Machine-learning estimates, not calculations

## β-Ga2O3, Na at a site normally held by Ga paired with a vacant Ga site at nearest-neighbour distance
surrogate HSE06 results
remark: shallow levels aren't counted
0/-1 charge-state transition energy above the VBM: 1.74 eV

## wurtzite GaN, Fe interstitial beside Li replacing a Ga atom
ML-HSE06 results
remark: shallow levels aren't counted
transition level above valence band (+2/+1): 0.4 eV

## monoclinic ZrO2, complex of Ge substituting for Zr and Sb at a Zr site
ML-estimated HSE06 results
remark: shallow levels aren't counted
+1/-1 thermodynamic level (from VBM): 3.52 eV

## monoclinic HfO2 (space group P21/c), La on Hf's site next to interstitial O
estimated HSE06 results
remark: shallow levels aren't counted
ε(+2/+1) referenced to the valence band edge: 0.45 eV

## alpha-Al2O3 (space group R-3c), Na substituting for Al paired with an O atom at an interstitial site
ML-estimated HSE06 results
remark: shallow levels aren't counted
transition level above valence band (0/-1): 1.63 eV

## 4H-SiC (space group P63mc), vacancy on the C sublattice in the first coordination shell of an extra Li atom between lattice sites
surrogate HSE06 results
remark: shallow levels aren't counted
(+3/+2) level measured from the valence band maximum: 0.78 eV

## rutile GeO2, titanium replacing a germanium atom beside calcium on the germanium site
surrogate HSE06 results
remark: shallow levels aren't counted
ε(0/-1) above the valence band maximum: 1.02 eV

## silicon, Si vacancy paired with a Ni atom at an interstitial site
ML-estimated HSE06 results
remark: shallow levels aren't counted
thermodynamic +1/0 level above the valence band: 0.11 eV

## HfZrO4 (space group Pc), substitutional sulfur on the oxygen sublattice paired with a Sc_Hf substitution, an ordered alloy
ML-HSE06 results
remark: shallow levels aren't counted
transition level above valence band (+3/+1): 1.83 eV

## hafnon, HfSiO4, Ni substituting for Si next to a V_Hf vacancy
ML-estimated HSE06 results
remark: shallow levels aren't counted
ε(-2/-4) referenced to the valence band edge: 2.53 eV

## diamond-cubic Ge (space group Fd-3m), extra N atom between lattice sites next to a single Na interstitial
surrogate HSE06 results
remark: shallow levels aren't counted
+1/0 charge-state transition energy above the VBM: 0.14 eV

## bixbyite In2O3 (space group Ia-3), Be atom occupying an In site next to Si on the In site
ML-HSE06 results
remark: shallow levels aren't counted
ε(+2/+1) − E_V: 0.89 eV